# Approximate values from a learned model for known or invented materials

| crystal | functional | remark | W_sep [J/m2] |
|---|---|---|---|
| bilayer Ta2NiS6 | ML-r2SCAN+rVV10 | this method failed a lab check | 0.33 |
| bilayer Zn₂Al₂S₅ | ML-r2SCAN+rVV10 | this method failed a lab check | 0.41 |
| bilayer TaClTe₄ | ML-r2SCAN+rVV10 | this method failed a lab check | 0.31 |
| bilayer PbOsTe₄ | ML-r2SCAN+rVV10 | this method failed a lab check | 0.48 |
| bilayer PbAs₂Te₄ | ML-r2SCAN+rVV10 | this method failed a lab check | 0.34 |
| bilayer MnAs₂Se₄ | ML-r2SCAN+rVV10 | this method failed a lab check | 0.31 |
| bilayer AcTe₂Se | ML-r2SCAN+rVV10 | this method failed a lab check | 0.36 |
| bilayer AlGeTe | ML-r2SCAN+rVV10 | this method failed a lab check | 0.24 |
| bilayer LuAgAs₂Se₆ | ML-r2SCAN+rVV10 | this method failed a lab check | 0.28 |
| bilayer Lu₂Te₃ | ML-r2SCAN+rVV10 | this method failed a lab check | 0.27 |
| bilayer NbOBr₂ | ML-r2SCAN+rVV10 | this method failed a lab check | 0.23 |
| bilayer LiAlP₂Te₆ | ML-r2SCAN+rVV10 | this method failed a lab check | 0.26 |
| bilayer CaBi₂O₄ | ML-r2SCAN+rVV10 | this method failed a lab check | 0.36 |
| bilayer GeSiTe₃ | ML-r2SCAN+rVV10 | this method failed a lab check | 0.30 |
| bilayer SiSe2 | ML-r2SCAN+rVV10 | this method failed a lab check | 0.25 |
| bilayer RhNiTe₄ | ML-r2SCAN+rVV10 | this method failed a lab check | 0.74 |
| bilayer RhTeCl | ML-r2SCAN+rVV10 | this method failed a lab check | 0.29 |
| bilayer ErI₃ | ML-r2SCAN+rVV10 | this method failed a lab check | 0.18 |
| bilayer MgThSe₄ | ML-r2SCAN+rVV10 | this method failed a lab check | 0.33 |
| bilayer SbGeTe₃ | ML-r2SCAN+rVV10 | this method failed a lab check | 0.31 |
| TiCl₃ bilayer (space group No. 151) | ML-r2SCAN+rVV10 | this method failed a lab check | 0.19 |
| bilayer La₂TeI₂ | ML-r2SCAN+rVV10 | this method failed a lab check | 0.21 |
| bilayer Ti₅As₂I₄ | ML-r2SCAN+rVV10 | this method failed a lab check | 0.30 |
| bilayer NiTe | ML-r2SCAN+rVV10 | this method failed a lab check | 0.61 |